ML-r2SCAN+rVV10 with HSE06 band edges predicts that the C(100) (Fd-3m)/ZnS(110) (F-43m) interface has a band offset VBM(C) − VBM(ZnS) of 1.06 eV. ML-r2SCAN+rVV10 with HSE06 band edges gives the SrCaSn(100) (Pnma)/Bi<sub>2</sub>O<sub>2</sub>Se(101) (I4/mmm) interface a band offset VBM(SrCaSn) − VBM(Bi<sub>2</sub>O<sub>2</sub>Se) of 1.67 eV. ML-r2SCAN+rVV10 with HSE06 band edges predicts that the CaF<sub>2</sub>(110) (Fm-3m)/CuCrO<sub>2</sub>(01-12) (R-3m) interface has a band offset VBM(CaF<sub>2</sub>) − VBM(CuCrO<sub>2</sub>) of -4.45 eV. ML-r2SCAN+rVV10 with HSE06 band edges predicts that the GaSb(110) (F-43m)/KNdTe<sub>2</sub>(0001) (R-3m) interface (remark: 4f levels left out) has a band offset VBM(GaSb) − VBM(KNdTe<sub>2</sub>) of -0.69 eV. ML-r2SCAN+rVV10 with HSE06 band edges gives P-3m1 Mg3Sb2(10-11) on R-3c Al2O3(01-12) a band offset VBM(Mg<sub>3</sub>Sb<sub>2</sub>) − VBM(Al<sub>2</sub>O<sub>3</sub>) of 4.73 eV. ML-r2SCAN+rVV10 with HSE06 band edges gives the La<sub>2</sub>O<sub>2</sub>S(01-11) (P-3m1)/HfS<sub>2</sub>(0001) (P-3m1) interface a band offset VBM(La<sub>2</sub>O<sub>2</sub>S) − VBM(HfS<sub>2</sub>) of 0.89 eV. ML-r2SCAN+rVV10 with HSE06 band edges gives the Na<sub>2</sub>S(111) (Fm-3m)/SnO<sub>2</sub>(101) (P4<sub>2</sub>/mnm) interface, lattice match 3 a band offset VBM(Na<sub>2</sub>S) − VBM(SnO<sub>2</sub>) of 1.72 eV. ML-r2SCAN+rVV10 with HSE06 band edges gives the GeTe(11-20) (R3m)/MgI<sub>2</sub>(01-11) (P-3m1) interface a band offset VBM(GeTe) − VBM(MgI<sub>2</sub>) of 1.75 eV. ML-r2SCAN+rVV10 with HSE06 band edges predicts that the C(100) (Fd-3m)/ZnO(0001)B (P6<sub>3</sub>mc) interface, lattice match 2 has a band offset VBM(C) − VBM(ZnO) of 1.34 eV. ML-r2SCAN+rVV10 with HSE06 band edges gives the NaN<sub>3</sub>(01-12) (R-3m)/Zn<sub>3</sub>Mo<sub>2</sub>O<sub>9</sub>(001) (P2<sub>1</sub>/m) interface a band offset VBM(NaN<sub>3</sub>) − VBM(Zn<sub>3</sub>Mo<sub>2</sub>O<sub>9</sub>) of 0.70 eV. ML-r2SCAN+rVV10 with HSE06 band edges predicts that the Mg<sub>2</sub>Si(111) (Fm-3m)/GeSe(001) (Pnma) interface has a band offset VBM(Mg<sub>2</sub>Si) − VBM(GeSe) of 0.35 eV. ML-r2SCAN+rVV10 with HSE06 band edges gives C2/m MgV2O6(001) on Fd-3m Ge(111) a band offset VBM(MgV<sub>2</sub>O<sub>6</sub>) − VBM(Ge) of -3.30 eV.